Values estimated by a neural network for known or invented materials (not first-principles results).

At the ML-r²SCAN level, amorphous silicon titanium oxynitride (Ti/(Si+Ti) = 0.15, N/(N+O) = 0.23) (remark: a learned potential made the glass) shows a predicted bandgap with tail states of 2.1 eV.

According to ML-r2SCAN+rVV10, a-Al0.56Hf0.26Si0.18O1.72 (remark: a learned potential made the glass) has a Young's modulus of 134 GPa.

According to ML-r²SCAN, the (102) facet of tetragonal Y3Ni27Pt3Rh (P4/mmm) has a WF of 4.2 eV.

According to ML-r²SCAN, one aluminum and one molybdenum atom with their lattice sites swapped in cubic AlMo4Se8 (F-43m) (charge: 0) has a total energy change on exchanging the positions of two nearby atoms of 2.9 eV.